Estimates for ideal, clean interfaces

ML-predicted r²SCAN+rVV10 predicts that the Pt3Sn (111)/SnO2 (101) interface (remark: this method failed a lab check: a work of adhesion's change between two substrates) has a work of separation of 2 J/m².
ML-predicted r²SCAN+rVV10 gives CaPtF6 (01-12) [R-3]/TiS2 (0001) [P-3m1] a work of separation of 0.2 J/m².
ML-predicted r²SCAN+rVV10 predicts that NbB (001) [Cmcm]/Lu (10-10) [P6_3/mmc] has a work of separation of 3.65 J/m².
ML-predicted r²SCAN+rVV10 predicts that La (0001) [P6_3/mmc]/HfO2 (101) [P4_2/nmc] (remark: this method failed a lab check: work of separation) has a work of separation of 1.76 J/m².